Estimates, from a fitted model

# ML-estimated bandgap [eV]; ML-estimated coefficient of linear thermal expansion [10⁻⁶ K⁻¹]
RbBe2SbO2F6 | 5.69 21
Sb1.9As0.1Te3 | 0.31 17
Ba2ZnS2.96Se0.04 | 3.14 16
Si0.94N0.06 | 0.80 4.6
K2MnH9 | 3.54 30
Cs1.2Na0.8Ca3Ta2O9 | 4.72 12
Ru0.75W0.25Se2 | 0.85 10
Ba2P2S3O2 | 3.15 16
CsSm2Ag3Se5 | 1.72 16
Sb2Bi2Ge2Te7S | 0.40 19
AgBiO2 | 2.15 10
Si0.4Hf0.6Se2 | 1.38 11
Na2PtGeO5 | 2.51 15
Ta0.68Hf0.32N0.5O1.5 [No. 14] | 2.32 5.4
MgSiH2O4 | 7.45 11
Cu1.79Zn0.21O | 2.07 4.1